Machine-learning estimates, not calculations

With ML-estimated r2SCAN+rVV10, we obtain for Im-3m Li(111) on P42/nmc ZrO2(001) (remark: this method failed a lab check: work of separation) a work of interfacial separation of 1.4 J/m².